Estimated by a model fitted to DFT

tetragonal Mo5Si3(110)/cubic Ca3SnO(110) stack
functional: estimated r2SCAN+rVV10
remark: this method failed a lab check: work of separation
work of separation: 1.74 J/m²